Surrogate-model predictions

## cubic ZnTe(110) on top of cubic BeS(110)
surrogate r2SCAN+rVV10 results
work of separation: 0.17 J m-2

## P-3m1 CaCd2Sb2(0001) on Fd-3m Ge(100)
surrogate r2SCAN+rVV10 results
work of separation: 1 J m-2

## hexagonal TlInS2(0001) on top of trigonal BaMg2As2(0001)
surrogate r2SCAN+rVV10 results
work of separation: 0.32 J m-2

## cubic GaN(110) on top of cubic Si(100)
surrogate r2SCAN+rVV10 results
work of separation: 2.4 J m-2

## tetragonal PdHg(101) on top of cubic BaMoO3(111)
surrogate r2SCAN+rVV10 results
work of separation: 2.31 J m-2

## MoSi-terminated A15-structured Mo3Si(001) covered by Be(0001)
surrogate r2SCAN+rVV10 results
remark: this method has passed no lab check, and failed one on pairs that react
work of separation: 3.27 J m-2

## rhombohedral PtTe(0001) on top of rhombohedral InF3(0001)
surrogate r2SCAN+rVV10 results
remark: this method failed a lab check: work of separation
work of separation: 0.16 J m-2

## orthorhombic YCuS2(100) on top of tetragonal Cs2HgO2(101)
surrogate r2SCAN+rVV10 results
work of separation: 0.3 J m-2

## hexagonal AlB2(0001) on top of orthorhombic YAlO3(110)
surrogate r2SCAN+rVV10 results
remark: this method failed a lab check: work of separation
work of separation: 1.3 J m-2

## tetragonal FePt(001) on top of TiO2(101) [P42/mnm]
surrogate r2SCAN+rVV10 results
remark: this method failed a lab check: work of separation
work of separation: 2.22 J m-2

## orthorhombic Sr2SnS4(100) on top of orthorhombic GeAsSe(001)
surrogate r2SCAN+rVV10 results
work of separation: 0.28 J m-2

## tetragonal TiAl3(001) on top of rhombohedral NdAlO3(01-12)
surrogate r2SCAN+rVV10 results
remark: this method failed a lab check: work of separation
work of separation: 1.77 J m-2

## tetragonal ZrH2(101) on top of tetragonal Cu2HgGeS4(110)
surrogate r2SCAN+rVV10 results
remark: this method failed a lab check: work of separation
work of separation: 1.37 J m-2

## rhombohedral KErTe2(0001) on top of cubic GaP(111)B
surrogate r2SCAN+rVV10 results
work of separation: 0.58 J m-2

## hexagonal ScB2(10-11) on top of cubic YbIn(111)
surrogate r2SCAN+rVV10 results
work of separation: 2.51 J m-2

## cubic Pt(110) on top of orthorhombic Sb2Se3(101)
surrogate r2SCAN+rVV10 results
remark: this method failed a lab check: work of separation
work of separation: 2.27 J m-2